Values estimated by a neural network for known or invented materials (not calculations).

Au8Co2Ga (C2/m) | ML-r2SCAN meta-GGA | volume-normalized absorption cross section of a small nanosphere in water (400–700 nm) 18.6 μm²/μm³
LaNiPdSn2 (P21/m) | ML-r2SCAN meta-GGA | volume-normalized absorption cross section of a small nanosphere in water (400–700 nm) 21.6 μm²/μm³
BaPd4Sn2 (I4/mcm) | ML-r2SCAN meta-GGA | volume-normalized absorption cross section of a small nanosphere in water (400–700 nm) 24.3 μm²/μm³
Y5As4Se (I4/mmm) | ML-r2SCAN+rVV10 | volume-normalized absorption cross section of a small nanosphere in water (400–700 nm) 10.5 μm²/μm³